- largely disordered LaTc on top of a-ZrO<sub>2</sub>: ML-r²SCAN (remark: a learned potential made the glass; this method failed a lab check) effective work function 3.47 eV
- B<sub>0.37</sub>Si<sub>0.33</sub>Al<sub>0.3</sub>O<sub>1.665</sub> glass: ML-r2SCAN+rVV10 (remark: a learned potential made the glass) energy of formation ΔE<sub>f</sub> -2.85 eV/atom
- rhombohedral Mn<sub>4</sub>Nb<sub>2</sub>O<sub>18</sub>Pb<sub>3</sub> [R3m]: ML-r²SCAN electronic contribution to the dielectric constant from r2SCAN 7.72
- tetragonal CaF<sub>3</sub> [I4]: ML-HSE06 predicted bandgap 3.73 eV